Estimated by a model fitted to DFT

Compound	Space group	Case	Functional	Remark	Result
monoclinic zirconium(IV) oxide	-	diffusion of the Fe_Zr-V_Zr complex, q = -3	ML-HSE06 hybrid DFT	-	migration barrier 2.91 eV
monoclinic hafnium(IV) oxide	P21/c	Ta-for-Hf substitution neighboring a Cu interstitial (Ta_Hf–Cu_i)	ML-predicted HSE06 hybrid DFT	shallow levels aren't counted	transition level above valence band (+3/+2) 2.09 eV
diamond-cubic carbon	-	As_i diffusion, q = -1	ML-estimated HSE06 hybrid DFT	-	migration barrier 5.17 eV
cubic scandium sesquioxide	Ia-3	S-for-O substitution neighboring a Ta-for-Sc substitution (S_O–Ta_Sc)	ML-HSE06 hybrid DFT	shallow levels aren't counted	transition level above valence band (+1/0) 4.58 eV
germanium	-	substitutional Te neighboring a Li interstitial (Te_Ge–Li_i)	ML-HSE06 hybrid DFT	-	binding energy (positive if they attract) (Te_Ge(+2) + Li_i(+1) → Te_Ge–Li_i(+3)) -0.56 eV
rutile tin(IV) oxide	P42/mnm	C-for-O substitution neighboring a Hf-for-Sn substitution (C_O–Hf_Sn)	estimated HSE06 hybrid DFT	-	binding energy (positive if they attract) (C_O(+6) + Hf_Sn(0) → C_O–Hf_Sn(+6)) 0.47 eV
4H-carborundum	-	Cl-for-C substitution neighboring a N-for-C substitution (Cl_C–N_C)	estimated HSE06 hybrid DFT	shallow levels aren't counted	transition level above valence band (+1/0) 2.3 eV
alpha-quartz silicon(IV) oxide	P3221	vacancy on the O sublattice neighboring a K interstitial (V_O–K_i)	ML-predicted HSE06 hybrid DFT	-	binding energy (positive if they attract) (v_O(+2) + K_i(+1) → v_O–K_i(+3)) -1.18 eV
GaN	P63mc	Ru migration by the interstitial mechanism, wurtzite, charge +1	ML-predicted r2SCAN meta-GGA	-	migration barrier 1.24 eV
alpha-quartz germanium(IV) oxide	-	Ga-for-Ge substitution neighboring a Zn-for-Ge substitution (Ga_Ge–Zn_Ge)	ML-HSE06 hybrid DFT	shallow levels aren't counted	transition level above valence band (-2/-3) 3.77 eV
HfSiO4	I41/amd	Se migration by the vacancy mechanism, zircon-type, on O's site, paired with a vacancy of O, charge 0	surrogate HSE06 hybrid DFT	-	migration barrier 4.47 eV
gallium(III) antimonide	-	Ba-for-Ga substitution neighboring a La-for-Ga substitution (Ba_Ga–La_Ga)	ML-estimated HSE06 hybrid DFT	shallow levels aren't counted	transition level above valence band (0/-1) 0.08 eV
wurtzite AlN	P63mc	O on N's site next to Ta on Al's site	estimated HSE06 hybrid DFT	shallow levels aren't counted	transition level above valence band (+2/+1) 3.27 eV
anatase titanium(IV) oxide	-	diffusion of the F_O-V_O complex, q = +1	ML-predicted r2SCAN meta-GGA	-	migration barrier 2.31 eV
CuAu-I ordered In0.5Ga0.5As	-	Ge-for-Ga substitution neighboring a Na-for-In substitution (Ge_Ga–Na_In), long-range-ordered alloy	estimated HSE06 hybrid DFT	-	binding energy (positive if they attract) (Ge_Ga(+1) + Na_In(-2) → Ge_Ga–Na_In(-1)) 0.55 eV
bixbyite diindium trioxide	-	Sn_i diffusion, q = +2	ML-predicted r2SCAN meta-GGA	-	migration barrier 1.38 eV
ZrSiO4	I41/amd	Ga on Si's site next to interstitial vanadium (V, which isn't a vacancy)	surrogate HSE06 hybrid DFT	-	binding energy (positive if they attract) (Fermi level at mid-gap) 1.16 eV
zinc-blende Si0.5Ge0.5	-	As-for-Si substitution neighboring a F-for-Ge substitution (As_Si–F_Ge), long-range-ordered alloy	ML-predicted HSE06 hybrid DFT	-	binding energy (positive if they attract) (As_Si(+1) + F_Ge(-1) + e⁻ → As_Si–F_Ge(-1)) 1.68 eV
GaAs	F-43m	Fe migration by the interstitial mechanism, zinc-blende, charge 0	ML-estimated r2SCAN meta-GGA	-	migration barrier 0.52 eV
beta-Si3N4	P63/m	Na on Si's site next to interstitial H	estimated HSE06 hybrid DFT	shallow levels aren't counted	transition level above valence band (-2/-4) 5.44 eV
Si2N2O	Cmc21	Ga on Si's site next to N on O's site	ML-predicted HSE06 hybrid DFT	-	binding energy (positive if they attract) (Ga_Si(-1) + N_O(0) → Ga_Si–N_O(-1)) 0.04 eV
bixbyite yttrium sesquioxide	-	As_i diffusion, q = +5	ML-predicted r2SCAN meta-GGA	-	migration barrier 2.06 eV
Cu2O	Pn-3m	Al on Cu's site next to Si on Cu's site	ML-HSE06 hybrid DFT	-	binding energy (positive if they attract) (Al_Cu(0) + Si_Cu(+1) → Al_Cu–Si_Cu(+1)) 0.25 eV
h-BN	P63/mmc	I on N's site next to Zn on B's site	estimated HSE06 hybrid DFT	shallow levels aren't counted	transition level above valence band (0/-1) 4.58 eV